| formula | space group | system | method | remark | result |
|---|---|---|---|---|---|
| copper(001)/YLF(112) (scheelite structure) interface | - | - | ML-r²SCAN+rVV10 with HSE06 band edges | - | electron Schottky barrier 3.97 eV |
| Pb2(SeO3)2·H2O | #60 | - | ML-r2SCAN | - | E_f -1.08 eV/atom |
| MoSe3 (molybdenum triselenide) | #11 | (001)-oriented surface | ML-r²SCAN+rVV10 | - | surface formation energy 0.20 J m-2 |
| ZnSn2Sb2 | #22 | neutral Zn vacancy (V_{Zn}), Zn-rich growth conditions | ML-r²SCAN+rVV10 | - | E_f 0.88 eV |
| orthorhombic TcP3(100)/monoclinic alumina(100) heterojunction | - | - | ML-r²SCAN+rVV10 with HSE06 band edges | - | VBO (TcP3 relative to Al2O3) 2.31 eV |
| SrGdMnRhO6 | #4 | - | ML-r²SCAN+U | - | hole eff. mass 2.50 m_0 |
| indium monoselenide monolayer supported on nickel ditelluride | - | - | ML-r²SCAN+rVV10 | - | energy per unit area to separate the interface into unrelaxed slabs 0.27 J m-2 |
| NaY2Zr2VO9 | #1 | - | ML-HSE06 | - | electronic contribution to the dielectric constant 4.09 |
| KAuUS3 | #63 | - | ML-r²SCAN+rVV10 | - | E_f -1.37 eV/atom |
| Zn3In10Co5Ag2 | Cm | - | ML-r2SCAN | - | E_f 0.05 eV/atom |
| Lu3CdGe | #221 | (110)-oriented surface | ML-r2SCAN | - | work function φ 3.29 eV |
| LaGa2 deposited on gallium arsenide (110) | - | - | ML-r²SCAN with HSE06 band edges | this method failed a lab check | electron Schottky barrier 0.55 eV |
| Cu2MgSnTe4 | #121 | substitutional Mn on the Sn site (Mn_{Sn}), optimal growth conditions for forming the defect | ML-r²SCAN+rVV10 with HSE06 band edges | further charges may be stable | defect formation energy at mid-gap 0.69 eV |
| melt-quenched amorphous Ta0.54Ti0.38Ge0.08O2.27 | - | - | ML-r²SCAN+rVV10 | a learned potential made the glass | dens. 6.15 g cm⁻³ |
| Ca5Cd2As8P2 | P1 | - | ML-r²SCAN+rVV10 | - | E_f -0.85 eV/atom |
| melt-quenched amorphous GaInOx (Ga:In = 84:16) | - | - | ML-r²SCAN+rVV10 | a learned potential made the glass | modulus of elasticity 118 GPa |
| rhombohedral zirconium dichloride (0001)/hexagonal molybdenum diselenide (0001) heterojunction, fit 2 | - | - | ML-r²SCAN+rVV10 with HSE06 band edges | - | VBO (ZrCl2 relative to MoSe2) 0.71 eV |
| Bi6Ti3TeO18 | #1 | - | ML-r2SCAN | without LO-TO splitting | highest optical phonon frequency at Γ 838 cm⁻¹ |
| Rb2Sn(OH)6 (rubidium hexahydroxostannate) | #148 | (10-11)-oriented surface, from the bulk band edges | ML-r2SCAN | - | ionisation energy 5.74 eV |
| Cs2SiTeSe2 | #12 | - | ML-r²SCAN+rVV10 | - | hole eff. mass 1.93 m_0 |
| AgAlH2Cl2 | #1 | - | ML-r²SCAN+rVV10 | - | conduction-band effective mass 0.56 m_0 |
| melt-quenched amorphous Ge0.32Si0.29W0.3Ti0.09O2.3 | - | - | ML-r²SCAN+rVV10 | a learned potential made the glass | dens. 3.89 g cm⁻³ |
| Sr2YCu2NbO8 | #140 | - | ML-HSE06 | - | predicted bandgap energy 2.68 eV |
| V4InC2As | #187 | (0001)-oriented surface | ML-r2SCAN | - | work function φ 5.00 eV |